Values estimated by a neural network for possibly hypothetical materials:

MgHo2O4 (space group Ibam), temperature: 300; ML-DFT (r2SCAN); r2SCAN-BTE orientationally averaged lattice thermal conductivity at 300 K in the isotopically pure limit: 8 W/m-K
Ti4H8F2CdO4Ba2 (space group P-1); ML-r2SCAN+rVV10; conduction-band effective mass: 2.3 m0
RbCdAs (space group No. 194); ML-DFT (r2SCAN); G: 19 GPa
tetragonal FeNi(001)/rhombohedral BaTiO₃(112̄0) stack; ML-r2SCAN+rVV10 with HSE06 band edges (remark: this method failed a lab check); n-type Schottky barrier height: 0.3 eV
Co₂NiPt (space group No. 40), neutral V_Pt center, Pt-rich; ML-DFT (r2SCAN); defect formation energy: 2.1 eV
Ni₄CuZnGa₂ (space group No. 166), (0001)-oriented surface; ML-DFT (r2SCAN); E_vac − EF: 4.5 eV
Rb₆LiAl₅FeH₂₄ (space group No. 12); ML-DFT (r2SCAN); conduction-band effective mass: 2.0 m0
tetragonal WSi₂(110) grown on X₁-La₂SiO₅(010); ML-r2SCAN+rVV10 (remark: this method failed a lab check); work of separation W_sep: 1.0 J/m²
K₂Mn₃SnH₆C₆O₁₅ (space group No. 2); ML-hybrid DFT (HSE06); clamped-ion dielectric permittivity ε(∞): 2.6
C₈H₁₆CoO₁₂ (space group No. 2), H–Co exchange defect, charge: 0; ML-r2SCAN+U; antisite pair formation energy (nearby sites): 1.3 eV
RaAgP (space group P63/mmc); ML-DFT (r2SCAN); plasma frequency: 0.7 eV
Cs₂MnTiSe₄ (space group No. 70), at 300 kelvin; ML-r2SCAN+rVV10; isotopically pure lattice thermal conductivity: 0.7 W/m-K
Ta3Y on amorphous Al2O3; ML-DFT (r2SCAN) (remark: a learned potential made the glass); unrelaxed work of separation: 3.2 J/m²
glassy Ti₇₃As₂₇; ML-r2SCAN+rVV10 (remark: a learned potential made the glass); E: 128 GPa
Zr₂CdRu₅B₂ (space group No. 127); ML-DFT (r2SCAN); plasma frequency: 3.5 eV
ordered Zr₀.₇₅Ti₀.₂₅N (space group No. 221), (2 1 1)-oriented surface; an ML model of the study of adsorption in HSE06+D4 (starting from r2SCAN's structures); fluorine adsorption energy E_ads at the HSE06-D4 level: -2.8 eV